Surrogate-model predictions

| crystal | case | functional | Eb for (Li_Zn–Cr_i) (q = 0) formed from Li_Zn (q = -1) + Cr_i (q = +1) (energy released on pairing) [eV] |
|---|---|---|---|
| wurtzite zinc oxide | chromium interstitial complexed with lithium on the zinc site | ML-HSE | 1.08 |